Estimates, from a fitted model

# ML-estimated longitudinal sound speed [km/sec]
Ti2Zr | 5.2
TiSbRh | 5.3
Yb4C [R-3m] | 2.6
LiTbSe2 [R-3m] | 3.7
N3AlC2 | 9
P0.3Ge0.7 | 4.7
Ba0.42Ni4Sb5.4Sn6.6 | 4.3
TiV2BeSb2 | 5.5
BaLaBr5 | 3.0
Mg2Si0.49Ni0.004Sn0.5Bi0.006 | 5.9
Na1.12Li0.02Mg1.83Al4.74Si1.23O12 [P6_3/m] | 8
Mn2AlH | 6.1
Cr2FeC [P6_3/mmc] | 6.9
DyCoSb | 4.3
Mo1.6W0.4Ge | 5.7
Cu0.78Ag0.22InS2 | 4.5
Mo0.25Ta0.75 | 4.5
GdONi [P63/mmc] | 4.8
ErAl3MoC4 | 7.5
Y2Te3 | 3.5
Ga0.04Ag2Ge0.96S3 [Imm2] | 3.8
Ir0.08Tc0.92 | 6.2